Machine-learning estimates, not calculations

With ML-r2SCAN+rVV10, we obtain for cubic TiIr3(100)/orthorhombic ZrGe2(001) a work of separation of 4.3 J m-2.

Calculations on tetragonal Mo3B2(201)/cubic PrMg2(110) with ML-r2SCAN+rVV10 yield a work of separation of 3.27 J m-2.